Si0.71875Ge0.28125/Si0.625Ge0.375 on GaAs(001) / ML-HSE06 with spin–orbit coupling (remark: this method failed a lab check) / electron barrier from the first layer into the second: 0.09 eV
Ga0.6875Al0.3125N/In0.1875Al0.6875Ga0.125N heterojunction, coherently strained to (0001)-oriented GaN / ML-HSE06 with spin–orbit coupling (remark: this method failed a lab check) / electron barrier from the first layer into the second: -0.13 eV
Ga0.5625Al0.4375As/GaAs heterojunction, coherently strained to (001)-oriented In0.625Al0.375P / ML-HSE06 with spin–orbit coupling (remark: this method failed a lab check) / electron barrier from the first layer into the second: -0.40 eV
ZnS0.9375Te0.0625/AlP0.9375Sb0.0625 on GaAs(001) / ML-HSE06 with spin–orbit coupling (remark: this method failed a lab check) / electron barrier from the first layer into the second: -0.28 eV
MgS/AlAs0.5P0.4375Sb0.0625 heterojunction, coherently strained to (110)-oriented Si0.9375Ge0.0625 / ML-HSE06 with spin–orbit coupling (remark: this method failed a lab check) / electron barrier from the first layer into the second: -0.41 eV
Zn0.375Cd0.625S0.0625Se0.9375/In0.0625Al0.9375As0.3125Sb0.6875 heterojunction, coherently strained to (001)-oriented GaSb / ML-HSE06 with spin–orbit coupling (remark: this method failed a lab check) / electron barrier from the first layer into the second: 0.94 eV
Cd0.625Zn0.375Se/In0.375Al0.5Ga0.125As heterojunction, coherently strained to (001)-oriented InP / ML-HSE06 with spin–orbit coupling (remark: this method failed a lab check) / electron barrier from the first layer into the second: 0.41 eV
GaSb/Ga0.4375In0.5625Sb heterojunction, coherently strained to (001)-oriented AlAs / ML-HSE06 with spin–orbit coupling (remark: this method failed a lab check) / electron barrier from the first layer into the second: -0.32 eV
Ga0.0625In0.9375As/In0.625Al0.375As0.9375P0.0625 heterojunction, coherently strained to (001)-oriented InAs0.5P0.5 / ML-HSE06 with spin–orbit coupling (remark: this method failed a lab check) / electron barrier from the first layer into the second: 0.52 eV
ZnS0.5625Se0.125Te0.3125/Ga0.4375In0.5625P heterojunction, coherently strained to (110)-oriented GaAs / ML-HSE06 with spin–orbit coupling (remark: this method failed a lab check) / electron barrier from the first layer into the second: -0.06 eV
Ga0.6875In0.3125As/Al0.6875In0.3125As heterojunction, coherently strained to (001)-oriented GaSb / ML-HSE06 with spin–orbit coupling (remark: this method failed a lab check) / electron barrier from the first layer into the second: 0.78 eV
In0.8125Ga0.1875As0.5625P0.4375/Mg0.8125Zn0.1875Se heterojunction, coherently strained to (001)-oriented GaAs / ML-HSE06 with spin–orbit coupling (remark: this method failed a lab check) / electron barrier from the first layer into the second: 0.72 eV
Ga0.4375In0.5625As/GaSb0.4375As0.5625 heterojunction, coherently strained to (110)-oriented Ge0.875Sn0.125 / ML-HSE06 with spin–orbit coupling (remark: this method failed a lab check) / electron barrier from the first layer into the second: 0.46 eV
InAs0.9375Sb0.0625/AlSb on AlSb(110) / ML-HSE06 with spin–orbit coupling (remark: this method failed a lab check) / electron barrier from the first layer into the second: 1.55 eV
Cd0.0625Mg0.9375S/GaP0.25Sb0.75 on ZnSe(001) / ML-HSE06 with spin–orbit coupling (remark: this method failed a lab check) / electron barrier from the first layer into the second: -0.32 eV
GaP0.6875As0.3125/InP heterojunction, coherently strained to (110)-oriented GaSb / ML-HSE06 with spin–orbit coupling (remark: this method failed a lab check) / electron barrier from the first layer into the second: 0.18 eV
In0.375Ga0.625As0.8125P0.1875/In0.3125Al0.6875As0.8125P0.1875 heterojunction, coherently strained to (110)-oriented InP / ML-HSE06 with spin–orbit coupling (remark: this method failed a lab check) / electron barrier from the first layer into the second: 0.72 eV
GaSb0.4375As0.5625/GaSb0.375As0.625 heterojunction, coherently strained to (001)-oriented GaSb / ML-HSE06 with spin–orbit coupling (remark: this method failed a lab check) / electron barrier from the first layer into the second: -0.04 eV
Al0.75In0.25N/Ga0.4375Al0.5625N heterojunction, coherently strained to (10−10)-oriented GaN / ML-HSE06 with spin–orbit coupling (remark: this method failed a lab check) / electron barrier from the first layer into the second: 0.52 eV
In0.625Ga0.375As0.875Sb0.125/Hg0.375Zn0.625S0.6875Se0.3125 heterojunction, coherently strained to (110)-oriented In0.3Ga0.7As / ML-HSE06 with spin–orbit coupling (remark: this method failed a lab check) / electron barrier from the first layer into the second: -0.17 eV
InAs0.1875P0.8125/Zn0.4375Cd0.5625S0.6875Te0.3125 on InP(001) / ML-HSE06 with spin–orbit coupling (remark: this method failed a lab check) / electron barrier from the first layer into the second: 0.16 eV
In0.5Al0.1875Ga0.3125As/In0.5625Al0.1875Ga0.25As heterojunction, coherently strained to (001)-oriented GaAs / ML-HSE06 with spin–orbit coupling (remark: this method failed a lab check) / electron barrier from the first layer into the second: -0.04 eV
GaSb0.4375As0.5625/In0.125Al0.4375Ga0.4375P heterojunction, coherently strained to (001)-oriented GaAs / ML-HSE06 with spin–orbit coupling (remark: this method failed a lab check) / electron barrier from the first layer into the second: -0.16 eV
In0.1875Al0.8125As0.5P0.5/ZnTe0.5625S0.4375 heterojunction, coherently strained to (001)-oriented GaAs / ML-HSE06 with spin–orbit coupling (remark: this method failed a lab check) / electron barrier from the first layer into the second: 0.31 eV